Approximate values from a learned model for known or invented materials:

With ML-DFT (r2SCAN), we obtain for the (010) surface of CaCd2BPt3W3 (space group Imm2) a vacuum work function of 3.87 eV. Calculations on a (011)-oriented surface of Pb3Pt5 (space group Pmmn) with ML-DFT (r2SCAN) yield a vacuum work function of 4.30 eV. Calculations on a (132)-oriented surface of Ta9ScN12 (space group C2/m) with ML-DFT (r2SCAN) yield a vacuum work function of 3.11 eV. Calculations on the (11-20) surface of Ca2CuAl (space group R3m) with ML-r2SCAN+rVV10 yield a vacuum work function of 3.13 eV.